The following values are all machine-learning estimates of the named functional's results, rather than calculations or measurements. Some random noise has been added.

Entry for the S-on-Si substitution where amorphous Al0.5Ca0.5O0.91N0.23 meets Si3Ge(001) (remark: an idealized interface; a learned potential made the glass): surrogate r2SCAN minimum segregation energy (interface minus semiconductor interior, at the most favourable site) = -1.4 eV.
Surrogate r2SCAN puts the relaxed work of separation for the Ag(111)/N-ended Ta2N(11-21) (ε-Fe2N structure) boundary decorated with Cl at an areal density of 11.8 nm^-2 (remark: not checked against measurements) at about 1.15 J/m2.
With surrogate r2SCAN, the energy of segregation (dopant at the optimal interface site minus dopant in the semiconductor) for S on a host lattice site at the amorphous TiO2/Si(001) interface (remark: an idealized interface; a learned potential made the glass) is -2.7 eV.
Result for NiAl(110) on HfN(001) (rock salt structure) with 8.7e14 F atoms per square centimetre where the two meet (remark: not checked against measurements), surrogate r2SCAN level, relaxed separation work (lower of the values for leaving the impurity on the film or on the substrate): 0.2 J/m2.
Surrogate r2SCAN+rVV10 relaxed work of separation (cost per unit area of detaching the film, with the impurity on the more favourable face) for Pd(001) on ZrO2(110) (polar orthorhombic hafnia structure) with O at an areal density of 11.7 nm^-2 between them (remark: this method failed a lab check: a work of adhesion's change between two substrates): about 0.6 J/m².
The relaxed film-substrate work of separation obtained with surrogate r2SCAN for a film of V(110) on rhombohedral perovskite-type LaAlO3(11-20) with N at 0.33 monolayer coverage at the interface (remark: not checked against measurements) is 2.1 J/m2.
The surrogate HSE06 number for the defect binding energy (pair and separate parts all uncharged, positive means bound) of a complex of a single Li interstitial and an extra Au atom between lattice sites at nearest-neighbour separation in monoclinic HfO2 is 3.2 eV.
For germanium containing Al on a host lattice site and Pd at a site normally held by Ge as nearest neighbours, surrogate HSE06 gives the binding energy (drop in energy from two distant neutral defects to one neutral pair) as 0.3 eV.
The surrogate HSE06 number for the binding energy (drop in energy from two distant neutral defects to one neutral pair) of the S interstitial next to O at a site normally held by Ge in SiGe (F-43m) is 3.4 eV.
With exchange and correlation described by surrogate HSE06, the defect-pair binding energy (all species neutral, positive for attraction) for monoclinic HfO2 containing F on the O sublattice and Mo at an interstitial site as nearest neighbours is about -0.3 eV.
The work of adhesion (energy per area to part the interface into relaxed surfaces, leaving the impurity where the energy is lower) for the Ag(111)/ZrO2(-111) (baddeleyite structure) stack with Cl at 3/4 monolayer coverage between the layers (remark: this method failed a lab check: a work of adhesion's change between two substrates), according to surrogate r2SCAN+rVV10, is about 0.4 J/m².
The film-substrate work of separation (including relaxation, with the impurity remaining on the surface where it is more stable) that surrogate r2SCAN assigns to the Au(001)-on-GeO2(100) (rutile structure) interface carrying a sheet density of 2.6e14 H atoms per cm² (remark: not checked against measurements) is about 0.2 J/m².
With the surrogate r2SCAN functional, the segregation energy (energy change on moving the dopant from inside the semiconductor to its most stable interface site) for a substitutional S atom at the junction of Sc and Ge(110) (remark: an idealized interface) works out to -3.78 eV.
Note that the surrogate r2SCAN best-site segregation energy for Sn at a site normally held by Si at the plane of contact between CaGe (CrB type) and Si(110) (remark: an idealized interface) is -0.8 eV.
For a system consisting of a pair of adjacent defects in ZnTe (F-43m) comprising a single C interstitial and the N_Te substitutional defect, the surrogate HSE06 pair dissociation energy (energy needed to split the neutral pair into isolated neutral defects) is about 3.6 eV.
The table lists the surrogate HSE06 binding energy for one Cl atom in an interstitial position and C substituting for O in adjacent positions in the Si2N2O (Cmc21) lattice (remark: all defects neutral) as about 3.6 eV.
Checked the surrogate r2SCAN interfacial work of separation (both surfaces relaxed, impurity retained by the one that binds it more strongly) for MnP-type NiGe(011) covered first with 1.50 ML of P and then with Bi(0001) (remark: not checked against measurements) and got about 0.02 J/m2.
